# Surrogate-model predictions for possibly hypothetical materials (not simulated directly)

We ran ML-HSE06 hybrid DFT on amorphous tellurium aluminum lanthanum oxide (Te0.49Al0.4La0.11O1.745) (remark: a learned potential made the glass) and found that its estimated band gap (tail states included) is 3.97 eV.
We ran an ML model of a dielectric-dependent hybrid + spin-orbit coupling on Sr0.5Pb0.5TiO3/La0.5Bi0.5GaO3 on NaSbO3(001) (remark: this method failed a lab check) and found that its conduction band offset of La0.5Bi0.5GaO3 with respect to Sr0.5Pb0.5TiO3 is 1.13 eV.
We ran ML-r²SCAN+rVV10 on CsSiAsTe (space group C2/c, #15) and found that its isotopically pure average lattice thermal conductivity at 300 K (r2SCAN, BTE) is 0.61 W/mK.
We ran ML-r²SCAN, quasi-harmonic to first order on TlCuPF8 (space group R-3) and found that its direction-averaged linear expansion coefficient αL(300 K) computed with the r2SCAN functional is 26.6 ppm/K.